Q: What does an ML model of a dielectric-dependent hybrid+SOC give for a β-Al0.75In0.5Ga0.75O3/β-Al1.25Ga0.75O3 heterostructure on a (001) β-Al1.5In0.25Ga0.25O3 substrate (remark: this method failed a lab check)?
A: The valence band offset ΔEv (positive if lower in the second layer) is 0.42 eV.

Q: What does ML-r2SCAN+rVV10 give for C11H12Br2N2K [P-1]?
A: The enthalpy of formation is -0.17 eV per atom.

Task: estimate the ML-r2SCAN+rVV10 with HSE06 band edges result for P4/nmm WO3(001) on Pbcn AlTaO4(010).
Answer: valence band offset ΔEv (positive if lower in the substrate) -1.32 eV

Q: What does ML-r2SCAN meta-GGA give for a neutral Te monovacancy (V_Te) in Ag1 La4 Te3 [Pm-3m] (Te-rich)?
A: The formation enthalpy is 4.55 eV.

Task: estimate the ML-HSE06 hybrid DFT result for substitutional I on the Te site (I_Te) in Ba2 Ca1 Te3 [P-3m1] (remark: further charges may be stable).
Answer: E(+1/0) - E_VBM 2.16 eV

Task: estimate the ML-r2SCAN with HSE06 band edges result for substitutional Al on the Mg site (Al_Mg) in 1:2 ordered perovskite barium magnesium tantalate (remark: further charges may be stable).
Answer: E(+1/0) - E_VBM 4.63 eV

Task: estimate the ML-r2SCAN meta-GGA result for the (210) surface of Ba3AgN [Pm-3m].
Answer: workfunction 2.28 eV

Q: What does ML-r2SCAN+U give for Cr1 O24 P6 Ta3 [R3]?
A: The bulk modulus is 68 GPa.